cubic Ar (110)/cubic GaAs (110), lattice match 2 was studied in ML-r2SCAN+rVV10 with HSE06 band edges, where its valence band lineup (Ar measured from GaAs) equals -5.90 eV.

Within ML-r2SCAN+rVV10 with HSE06 band edges, orthorhombic YCuS₂ (001)/tetragonal AgInS₂ (101) is found to have a valence band lineup (YCuS₂ measured from AgInS₂) of -0.14 eV.

Within ML-r2SCAN+rVV10 with HSE06 band edges, C2/c SrSiO3(10-1) on R-3m Sr2NBr(10-14) is found to have a valence band lineup (SrSiO₃ measured from Sr₂NBr) of -3.85 eV.

Within ML-r2SCAN+rVV10 with HSE06 band edges, orthorhombic CsCuO (100)/cubic SrF₂ (111) is found to have a valence band lineup (CsCuO measured from SrF₂) of 5.45 eV.

Within ML-r2SCAN+rVV10 with HSE06 band edges, β-Mg₂Si (110)/hexagonal MoTe₂ (0001) is found to have a valence band lineup (Mg₂Si measured from MoTe₂) of 0.81 eV.

P63/mmc WS2(0001) on R-3m GeSb2Te4(0001) was studied in ML-r2SCAN+rVV10 with HSE06 band edges, where its valence band lineup (WS₂ measured from GeSb₂Te₄) equals -0.75 eV.

tetragonal Ca₂ZnN₂ (001)/hexagonal SrIn₂P₂ (101̄0) was studied in ML-r2SCAN+rVV10 with HSE06 band edges, where its valence band lineup (Ca₂ZnN₂ measured from SrIn₂P₂) equals -1.01 eV.

rhombohedral Ba₂PCl (101̄4)/β-SiB₃ (010) was studied in ML-r2SCAN+rVV10 with HSE06 band edges, where its valence band lineup (Ba₂PCl measured from SiB₃) equals 0.25 eV.

Within ML-r2SCAN+rVV10 with HSE06 band edges, tetragonal ZnF₂ (101)/hexagonal MoTe₂ (0001) is found to have a valence band lineup (ZnF₂ measured from MoTe₂) of -4.24 eV.

tetragonal Sr₄P₂O (001)/rhombohedral GeTe (112̄0) was studied in ML-r2SCAN+rVV10 with HSE06 band edges, where its valence band lineup (Sr₄P₂O measured from GeTe) equals -0.61 eV.

Within ML-r2SCAN+rVV10 with HSE06 band edges, tetragonal AgInSe₂ (101)/layered perovskite Ca₃Ti₂O₇ (100), lattice match 2 is found to have a valence band lineup (AgInSe₂ measured from Ca₃Ti₂O₇) of 1.55 eV.

tetragonal PbTiO₃ (100)/tetragonal Rb₂CaH₄ (001) was studied in ML-r2SCAN+rVV10 with HSE06 band edges, where its valence band lineup (PbTiO₃ measured from Rb₂CaH₄) equals 0.59 eV.

cubic Mg₂Sn (110)/cubic LiCl (100) was studied in ML-r2SCAN+rVV10 with HSE06 band edges, where its valence band lineup (Mg₂Sn measured from LiCl) equals 4.92 eV.

Within ML-r2SCAN+rVV10 with HSE06 band edges, tetragonal CuBSe₂ (101)/orthorhombic LaYO₃ (001), lattice match 2 is found to have a valence band lineup (CuBSe₂ measured from LaYO₃) of 2.21 eV.

tetragonal LiOH (001)/tetragonal ZnP₂ (001) was studied in ML-r2SCAN+rVV10 with HSE06 band edges, where its valence band lineup (LiOH measured from ZnP₂) equals -2.67 eV.

tetragonal AlInP₂ (001) [zincblende (100)]/orthorhombic MgSiN₂ (010) was studied in ML-r2SCAN+rVV10 with HSE06 band edges, where its valence band lineup (AlInP₂ measured from MgSiN₂) equals 1.21 eV.